# Properties predicted by machine learning for materials that may not exist (not calculations)

Crystal	Space group	Case	Functional	Remark	Result
monolayer TiS3/ZrC (100)	-	-	ML-r²SCAN+rVV10	-	energy per unit area to separate the interface into unrelaxed slabs 0.7 J/m^2
Ga21Te2Pd2Au7	P4mm	-	ML-r2SCAN	-	unscreened plasma frequency 4.8 eV
MgMnRh2C	No. 71	-	ML-r2SCAN	-	unscreened plasma frequency 3.4 eV
Hg2ZnGeS4 (110)	No. 121	from the bulk band edges	ML-r2SCAN	-	ionization potential (IP) 5.8 eV
monolayer GaSe/Pd (111)	-	-	ML-r²SCAN+rVV10 with HSE06 band edges	this method failed a lab check	Schottky barrier to the conduction band 1.2 eV
interface of Zn0.25Cd0.75Se0.3125Te0.6875 with ZnS, coherently strained to (001)-oriented CdSe0.375Te0.625	-	-	ML-HSE06 with spin–orbit coupling	this method failed a lab check	ΔEc (ZnS relative to Zn0.25Cd0.75Se0.3125Te0.6875) -0.1 eV
MgSn2Sb2	No. 166	-	ML-r²SCAN+rVV10	-	unscreened plasma frequency 3.0 eV
β-Al1.25Ga0.75O3/β-Al1.25In0.25Ga0.5O3 on β-Ga2O3(001)	-	-	an ML model of a dielectric-dependent hybrid with spin–orbit coupling	this method failed a lab check	ΔEc (β-Al1.25In0.25Ga0.5O3 relative to β-Al1.25Ga0.75O3) -0.4 eV
LiBi3O4Br2	No. 38	oxygen diffusion via vacancies, ion charge: -2, path: the easiest	ML-r²SCAN+rVV10 on a learned potential's paths	-	E_mig 0.5 eV
BaY2S4	No. 62	-	ML-r2SCAN	-	clamped-ion permittivity ε∞ computed with the r2SCAN functional 5.4
monolayer antimonene/HfTe2	-	-	ML-r²SCAN+rVV10 with HSE06 band edges	this method failed a lab check	Schottky barrier to the conduction band 1.4 eV
ordered Ga0.25Al0.75N	No. 31	Mg(Ga)	ML-r²SCAN with HSE06 band edges	further charges may be stable	charge-state transition level (0/-) referenced to the VBM 0.9 eV
GaZr2O4(AsO4)	No. 82	-	ML-r2SCAN	-	CBM effective mass 1.5 m_0
CaGe2B6	R3m	temperature: 300	ML-r2SCAN	-	isotopically pure average lattice thermal conductivity at room temperature (r2SCAN, BTE) 34 W/(m·K)
amorphous AlTaOx (Al:Ta = 80:20)	-	-	ML-r2SCAN	a learned potential made the glass	ε(0) 11
ZnSiN2	Pna21	Zn vacancy	ML-HSE06	further charges may be stable	charge-state transition level (0/-) referenced to the VBM 1.1 eV
Sr6Ge2S	Fm-3m	-	ML-r2SCAN	-	shear elastic modulus 21 GPa
amorphous Ge–Sb–Te (63 at.% Ge, 25 at.% Sb and 12 at.% Te)	-	-	ML-r²SCAN with HSE06's shift	a learned potential made the glass; this method failed a lab check	predicted Tauc band gap 0.3 eV
Hf5Ta5Hg2	No. 25	-	ML-r2SCAN	-	shear elastic modulus 52 GPa
rubidium orthosilicate	No. 2	-	ML-r2SCAN	-	shear elastic modulus 12 GPa
CsTa2AlTeO9	No. 100	neutral V(O), O-rich	ML-r2SCAN	-	ΔEf 3.8 eV
ScCoAl2	P212121	(010) surface	ML-r2SCAN	-	surface formation energy 1.7 J/m^2
BaFe2In	Fm-3m	-	ML-r2SCAN	-	ρ(300 K) 60 μΩ-cm
Rb2PoCl2F4	P1	-	ML-r²SCAN+rVV10	-	formation enthalpy -2.4 eV/atom
lithium ytterbium fluoride	No. 88	-	ML-r2SCAN	-	static εr 8
Sr3HfTi3Sn2O15	I-42d	-	ML-r2SCAN	-	static εr 43
Cd3In2O5Te	No. 123	-	ML-r2SCAN	-	predicted band gap Eg 0.0 eV
BaCo3Zn2	No. 65	-	ML-r2SCAN	-	predicted band gap Eg 0.0 eV
LaTeI	No. 129	-	ML-r²SCAN+rVV10	-	formation enthalpy -1.8 eV/atom
barium nonahydridorhenate	No. 63	-	ML-HSE06	-	predicted band gap Eg 5.0 eV
HfNb4Mo	No. 123	-	ML-r2SCAN	-	shear elastic modulus 40 GPa
amorphous silicon aluminum yttrium oxynitride (Si0.62Al0.28Y0.1O1.272N0.359)	-	-	ML-r²SCAN+rVV10	a learned potential made the glass	modulus of elasticity in tension 120 GPa